Surrogate-model predictions

Calculations on trigonal ZrS2(0001) on a cubic Cs2PtCl6(111) substrate with estimated r2SCAN+rVV10 yield a work per unit area to separate the interface into two free surfaces of 0.22 J/m².